Estimates for ideal, clean interfaces

ML-estimated r2SCAN+rVV10 gives orthorhombic Ir2Si (100) on a rock-salt HoS (100) substrate a work of separation of 2.95 J/m².
ML-estimated r2SCAN+rVV10 predicts that hexagonal Nb2AlC (10-10) on a tetragonal BaTe2 (100) substrate (remark: this method failed a lab check: work of separation) has a work of separation of 1.05 J/m².
ML-estimated r2SCAN+rVV10 gives α-GaGeTe (0001) on an orthorhombic Y3GaO6 (110) substrate a work of separation of 0.44 J/m².
ML-estimated r2SCAN+rVV10 predicts that fcc Au (100) on a post-perovskite CaPtO3 (110) substrate (remark: this method failed a lab check: work of separation) has a work of separation of 1.7 J/m².
ML-estimated r2SCAN+rVV10 gives hexagonal Ti2InN (0001) on a cubic MgAu (111) substrate a work of separation of 3.3 J/m².
ML-estimated r2SCAN+rVV10 gives P63/mmc Ru(0001) on P-62m Pd2Ge(10-10) a work of separation of 3.62 J/m².
ML-estimated r2SCAN+rVV10 predicts that Au(111) on In2O3(0001) (corundum structure) (remark: this method failed a lab check: a work of adhesion's change between two substrates) has a work of separation of 1.16 J/m².
ML-estimated r2SCAN+rVV10 gives tetragonal Sr2TiO4 (001) on a tetragonal BaO2 (001) substrate a work of separation of 1.18 J/m².